Estimated by a model fitted to DFT

Within ML-predicted DFT-HSE06, the N–N complex (N(i)–N(O)) in monoclinic HfO2 (space group P21/c) is found to have a binding energy for Fermi level at the conduction band minimum (isolated defects minus complex) of -0.56 eV.